Estimated by a model fitted to DFT

We ran estimated HSE06 on a N_O substitution paired with tungsten substituting for zirconium in zircon, ZrSiO4 and found that its pair binding energy at total charge -1 is 0.42 eV. We ran estimated HSE06 on the B_Si-N_i pair in α-quartz SiO2 and found that its binding energy (positive if they attract) (B_Si(0) + N_i(+2) → B_Si–N_i(+2)) is 2.66 eV.